Estimates, from a fitted model

Columns: ML-estimated highest phonon frequency [cm⁻¹]; ML-estimated formation enthalpy [eV/atom]
CrAsSe3 | 311, -0.43
Sr<sub>6</sub>Al<sub>4</sub>Zn<sub>3</sub>W<sub>3</sub>O<sub>24</sub> | 911, -2.88
SnSe0.8O1.2 (P-3m1) | 557, -1.26
TeCo<sub>2</sub>As<sub>2</sub> | 307, -0.29
MoH<sub>5</sub>O<sub>5</sub>Cl<sub>3</sub> | 2968, -1.04
Rb2NaSc0.98Ti0.02F6 | 506, -3.60
Au<sub>2</sub>P | 293, 0.00
RbCrO<sub>2</sub> | 565, -2.09
Ni<sub>2</sub>AlO<sub>4</sub> | 678, -1.98
KRh<sub>8</sub> | 270, 0.04
GdCCl | 1192, -1.44
LiMnP | 395, -0.72
CuSi(PS3)2 | 672, -0.44
Ni<sub>0.79</sub>Co<sub>0.21</sub>Cu<sub>0.01</sub>As<sub>0.98</sub>SeS<sub>0.01</sub> | 298, -0.35
Sm<sub>2</sub>PdO<sub>4</sub> | 569, -2.89
Cs<sub>2</sub>TeO<sub>2</sub>Cl<sub>4</sub> | 804, -1.50
Ba<sub>2</sub>CrAsO<sub>6</sub> | 812, -2.57
Re3S4Br | 472, -0.61
ZnNb<sub>2</sub>Mg<sub>3</sub>O<sub>9</sub> | 804, -2.88
Cs<sub>2</sub>PdB<sub>2</sub> | 1098, -0.07
Cu<sub>4</sub>NiO<sub>6</sub> | 631, -0.80
rubidium tetrathioarsenate (Rb<sub>3</sub>AsS<sub>4</sub>) | 437, -1.05
Tl<sub>3</sub>InSeI<sub>4</sub> | 161, -0.62
Ge<sub>16</sub>H<sub>8</sub>Br<sub>2</sub>N<sub>2</sub>O<sub>2</sub> | 1754, -0.24
Zn2VHO5 (Pnnm) | 2140, -1.92
Sn<sub>0.9</sub>Hf<sub>0.1</sub>O<sub>2</sub> | 794, -2.16
Mg<sub>2</sub>As<sub>1.86</sub>P<sub>0.14</sub>O<sub>7</sub> | 1069, -2.21
ZnCu<sub>8</sub>O<sub>7</sub> | 652, -0.81
Au<sub>2</sub>S<sub>4</sub>O<sub>11</sub> | 1232, -1.02
Co<sub>3</sub>P<sub>2</sub>H<sub>3</sub>S<sub>11</sub> | 1525, -0.39
NaVOF<sub>4</sub> | 976, -2.82
HgTeO4 (Pmn21) | 771, -0.90